Machine-learning estimates, not calculations

Fm-3m LaSe(100) on I41/amd ScPO4(110) / ML-estimated r²SCAN+rVV10 (remark: this method failed a lab check: work of separation) / work of separation: 0.79 J/m²
Pm-3m NbIr3(110) on R-3m GaGeTe(0001) / ML-estimated r²SCAN+rVV10 (remark: this method failed a lab check: work of separation) / work of separation: 1.63 J/m²
Cmcm Pd$_{3}$S(111) on top of Cmmm Ta$_{5}$B$_{6}$(010) / ML-estimated r²SCAN+rVV10 / work of separation: 4.6 J/m²
strontium(001)/Si-terminated pentamolybdenum trisilicide (110) interface / ML-estimated r²SCAN+rVV10 (remark: this method has passed no lab check, and failed one on pairs that react) / work of separation: 1.7 J/m²
R$\bar{3}$m bismuth(0001) on top of Fmmm Cs$_{2}$P$_{3}$(001) / ML-estimated r²SCAN+rVV10 (remark: this method failed a lab check: work of separation) / work of separation: 0.23 J/m²
Fm$\bar{3}$m aluminum(111) on top of Imm2 Cu$_{2}$SnTe$_{3}$(121) / ML-estimated r²SCAN+rVV10 / work of separation: 0.88 J/m²
Fm-3m HgPo(110) on P63/mmc Be(0001) / ML-estimated r²SCAN+rVV10 / work of separation: 1.08 J/m²
R-3c GaBO3(10-11) on P3121 BeF2(10-10) / ML-estimated r²SCAN+rVV10 / work of separation: 1.03 J/m²
Cmcm HfGe2(010) on Pm-3m LuPd(110) / ML-estimated r²SCAN+rVV10 / work of separation: 2.67 J/m²
P6$_{3}$mc cadmium bromide (0001) on top of I4/mmm tin(IV) fluoride (001) / ML-estimated r²SCAN+rVV10 / work of separation: 0.13 J/m²
Pm$\bar{3}$m TmAu(100) on top of I4/mcm ditantalum boride (211) / ML-estimated r²SCAN+rVV10 / work of separation: 3.34 J/m²
Pm$\bar{3}$m PdCu$_{3}$(111) on top of P6$_{3}$/mmc Hf$_{3}$Al$_{3}$C$_{5}$(0001) / ML-estimated r²SCAN+rVV10 / work of separation: 3.53 J/m²